Predictions of a model fitted to DFT for real and hypothetical materials.

| formula | space group | system | method | remark | result |
|---|---|---|---|---|---|
| B0.44Si0.39Ba0.17O1.32N0.2 glass | - | - | ML-r2SCAN+rVV10 | a learned potential made the glass | Young's modulus 51 GPa |
| Cs6Sr2P3Br19 | Cmm2, orthorhombic | - | ML-r2SCAN+rVV10 | - | hole mass 5 m_e |
| Zr3Ir deposited on Si(001), with segregated Se | - | - | ML-r2SCAN with HSE06 band edges | this method failed a lab check | electron barrier 0.2 eV |
| Sr2BAu2BrF8 | P1, triclinic | 300 K | ML-DFT (r2SCAN) | - | isotopically pure lattice thermal conductivity 0.7 W/(m K) |
| ordered Zr0.5Hf0.5Cu2 | F-43m, cubic | neutral missing Zr atom, Zr-rich | ML-DFT (r2SCAN) | - | formation energy 1.8 eV |
| Sc3PSe3 (1 0 0) | P21/m, monoclinic | - | ML-RPBE | - | adsorption energy of H by RPBE 0.6 eV |
| Mg5Rh6Te | R-3, rhombohedral | - | ML-DFT (r2SCAN) | - | resistivity at 300 K 13 μΩ cm |
| amorphous Si10Ga5Se85 | - | - | ML-hybrid DFT (HSE06) | a learned potential made the glass | estimated gap without tail states 2.2 eV |
| Pnma LaYO3(001) with a P4/mbm Mo3B2(110) overlayer | - | - | ML-r2SCAN+rVV10 | this method failed a lab check | work of separation 2.3 J/m² |
| β-Al1.5In0.25Ga0.25O3/β-Al1.25In0.25Ga0.5O3 on β-Al1.5In0.5O3(010) | - | - | an ML model of a dielectric-dependent hybrid with spin–orbit coupling | this method failed a lab check | electron barrier from the first layer into the second -0.2 eV |
| PrCOB | Cm, monoclinic | - | ML-hybrid DFT (HSE06) | 4f levels left out | estimated band gap 6.1 eV |
| Sm2MgRu2 | P4/mbm, tetragonal | - | ML-DFT (r2SCAN) | - | bulk modulus 87 GPa |